PtS (platinum(II) sulfide) in P4_2/m, (114) slab
functional: ML-r2SCAN+rVV10
surface energy: 1.39 J/m^2

ScNiSi on top of O-terminated diamond(110)
functional: ML-r2SCAN meta-GGA
specific interfacial energy: -2.61 J/m^2

Sn(100)/TaN-terminated Ta2N(11−21)
functional: ML-r2SCAN+rVV10
remark: this method failed a lab check
ideal work of separation: 2.37 J/m^2

amorphous Ga0.6Ti0.4O1.46N0.16/GaN stack
functional: ML-r2SCAN with hybrid band edges
remark: a learned potential made the glass; this method failed a lab check
electron tunneling barrier: 1.03 eV

KSb0.5Ta0.5O3/KTaO3 interface (substrate: SrTiO3(001))
functional: an ML model of a dielectric-dependent hybrid+SOC
remark: this method failed a lab check
band offset VBM(first layer) − VBM(second layer): -0.38 eV

In0.1875Ga0.8125P/Al0.5Ga0.5As on In0.125Al0.875As(001)
functional: ML-HSE06+SOC
remark: this method failed a lab check
band offset VBM(first layer) − VBM(second layer): -0.03 eV

tetragonal MgF2(101)/tetragonal CuAlS2(101) heterojunction
functional: ML-r2SCAN+rVV10 with HSE06 band edges
band offset VBM(film) − VBM(substrate): -5.46 eV

Pd4Pt7In in P-1
functional: ML-r2SCAN meta-GGA
predicted band gap: 0.00 eV